Estimated by a model fitted to DFT

Task: estimate the ML-r²SCAN+rVV10 result for Ibam Ti6Ge5(010) on Pm-3m ScPt(110).
Answer: work of separation (WoS) 2.62 J m⁻²